Estimates from a network trained on simulations for real and hypothetical materials

CaPdAgAu [I-4m2] | ML-r²SCAN | bulk modulus K: 87 GPa
VW<sub>5</sub>Mo<sub>6</sub> [Immm] | ML-r²SCAN | bulk modulus K: 289 GPa
Al4NS2 [Pbam] | ML-r²SCAN | bulk modulus K: 60 GPa
Ba2Au [P-3m1] | ML-r2SCAN+rVV10 | bulk modulus K: 13.0 GPa
IrPd<sub>2</sub>GaTe<sub>2</sub> [C2/c] | ML-r²SCAN | bulk modulus K: 107 GPa
Cu6Te9Pb6SeS2 [C2] | ML-r²SCAN | bulk modulus K: 42.8 GPa
Mg2Ga2Se3S2 [P-3m1] | ML-r2SCAN+rVV10 | bulk modulus K: 41.1 GPa
V<sub>4</sub>AgGaC<sub>2</sub> [P-6m2] | ML-r²SCAN | bulk modulus K: 178 GPa
Pa<sub>2</sub>N<sub>3</sub>H [C2/m] | ML-r²SCAN | bulk modulus K: 176 GPa
MnSb<sub>6</sub>MoSe<sub>13</sub> [Pmmn] | ML-r2SCAN+rVV10 | bulk modulus K: 30.7 GPa
V<sub>3</sub>InFeNi<sub>26</sub> [P-1] | ML-r²SCAN | bulk modulus K: 214 GPa
Ta<sub>2</sub>Pd<sub>2</sub>Cu<sub>2</sub>AgAl [P-4m2] | ML-r²SCAN | bulk modulus K: 183 GPa
Nd<sub>3</sub>BiO<sub>6</sub> [Ia-3] | ML-r²SCAN | bulk modulus K: 128 GPa
tetragonal Rb₂NaNbTe₄ [I-42m] | ML-r2SCAN+rVV10 | bulk modulus K: 16.4 GPa
Sc<sub>2</sub>CoAl [P4/mmm] | ML-r²SCAN | bulk modulus K: 90 GPa
Ba<sub>3</sub>Ge<sub>4</sub>Sb<sub>4</sub> [Immm] | ML-r2SCAN+rVV10 | bulk modulus K: 40.3 GPa